ML-r2SCAN+rVV10 gives monolayer PdSe2 on graphite an unrelaxed work of separation W$_{sep}$ of 0.33 J/m².
ML-r2SCAN gives cubic calcium zinc nitride Ca$_{6}$Zn$_{16}$N (Im-3m, #229) a formation energy per atom of -0.32 eV per atom.
ML-G0W0 with spin-orbit coupling predicts that monoclinic ScSi$_{2}$AgSe$_{3}$S$_{3}$ (P2$_{1}$/m, #11) has a predicted band gap E$_{g}$ of 2.72 eV.
ML-r2SCAN predicts that monoclinic KH$_{2}$PO$_{3}$S (Cm, #8) has an ε$_{∞}$ (r2SCAN) of 2.62.
ML-r2SCAN+rVV10 predicts that amorphous Al53In28B19 oxide (remark: a learned potential made the glass) has an elastic modulus of 117 GPa.
ML-r2SCAN predicts that orthorhombic LaTh$_{2}$ON$_{3}$ (Pnma, #62) has a m$_{h}$* of 1.14 m0.
ML-r2SCAN predicts that a-Si$_{0.51}$Al$_{0.31}$Sr$_{0.18}$O$_{1.473}$N$_{0.128}$ (remark: a learned potential made the glass) has a predicted E$_{g}$ including tail states of 3.84 eV.
ML-r2SCAN+D3 gives amorphous As27Ge10Ga9Se36Te18 (remark: a learned potential made the glass) a predicted E$_{gap}$ (excl. tail states) of 1.37 eV.